Estimates, from a fitted model

Columns: ML-estimated static dielectric constant ε(0); ML-estimated bulk modulus [GPa]; ML-estimated atomic volume [Å³]
Sr$_{0.4}$Ca$_{0.6}$MnO$_{3}$ is 36.9, 171, 10.74
Sm0.8Y0.2VO4 is 11.8, 123, 13.91
copper titanate is 19.1, 90, 10.98
ZnTaLi$_{3}$Si$_{2}$O$_{9}$ is 9.5, 103, 10.80
ZnTa$_{2}$ZrO$_{8}$ is 25.7, 187, 11.50
Ba2CoAsO6 is 13.5, 91, 14.34
Al$_{0.94}$Fe$_{0.06}$HO$_{2}$ is 8.9, 130, 7.77
BaCaTa$_{1.3}$V$_{0.7}$O$_{7}$ is 23.4, 84, 14.35
Nd$_{2}$Cs$_{3}$Br$_{9}$ is 8.3, 14.7, 37.2
SbVOCl8 is 4.91, 9.4, 26.5
Nb$_{2}$HfZnO$_{8}$ is 24.3, 183, 11.49
orthorhombic CoBa$_{4}$SbO$_{8}$ (Cmmm, #65) is 15.7, 94, 16.00
V$_{2}$MgSrAg$_{2}$O$_{8}$ is 11.5, 87, 13.21
Er$_{0.99}$Cd$_{0.01}$AlO$_{3}$ is 15.4, 212, 10.09
orthorhombic K$_{3}$AsSe$_{4}$ (Pnma, #62) is 8.5, 16.4, 31.4
Zn2Te3S8 is 17.1, 25.0, 24.6
Nb$_{2}$ZrZnO$_{8}$ is 26.1, 180, 11.55
Y2BaO4 is 18.0, 119, 15.62
TbOBr is 12.8, 47.8, 20.0
Y$_{2}$Te$_{2}$S$_{2}$O$_{13}$ is 12.2, 45.8, 13.92
CuTi0.61Hf0.39O3 is 24.8, 116, 11.29
La3TaO7 is 27.3, 124, 14.93
NaSiMg2VO7 is 8.0, 94, 11.33
Ca$_{0.3}$Sr$_{0.7}$O is 14.5, 97, 16.05